Estimates, from a fitted model

Columns: ML-estimated fundamental gap [eV]; ML-estimated thermal conductivity [W/(m K)]; ML-estimated average volume per atom [Å³]; ML-estimated Debye temperature [K]
NaAlZn2Se4 is 3.07, 1.71, 24.2, 235
BiCe2CuSe5 is 0.92, 0.75, 25.1, 212
Br4O12PdSr is 2.23, 1.55, 15.93, 232
HoSCl is 3.69, 2.40, 25.9, 221
Br3H5In6K2O8 is 3.21, 2.02, 16.90, 234
AgNbS3 is 0.84, 1.14, 18.57, 281
Ag3SBr0.6I0.4 is 1.03, 0.247, 22.6, 141
CuNaS3Zr (Cmcm, No. 63) is 1.49, 1.22, 19.44, 280
CaMg9Cd2As8 is 1.52, 2.23, 22.6, 321
Ho3Mg0.4Zn0.1SiS7 is 2.73, 1.10, 20.6, 304
EuH1.7F0.3 is 1.70, 3.38, 14.17, 312
NbBi4Cl0.98Br0.02O8 is 2.72, 0.86, 15.57, 258
CuI2 is 1.48, 1.48, 32.1, 134
Al2Li2Se6Si is 3.62, 1.81, 23.4, 256
In2B0.97Fe0.03P3O12 is 4.84, 3.63, 12.41, 454
Cs2La2S9Sb2 is 2.44, 0.74, 29.2, 189
Ge0.8Sn0.2S is 1.45, 0.96, 21.7, 253
I0.01O3.99SrW is 4.86, 3.01, 14.55, 310
HfFSb is 0.63, 4.04, 19.34, 248
GaAgBr4O12 is 3.18, 1.17, 15.31, 239
KTm0.99Dy0.01O2 is 6.04, 4.84, 15.60, 401
O12Se3Y2 (C2/c, No. 15) is 5.01, 3.09, 14.47, 343
BiDyMgO5 is 2.71, 2.86, 12.82, 402
Ba3Cr2(SiO4)3 is 3.26, 2.88, 13.69, 456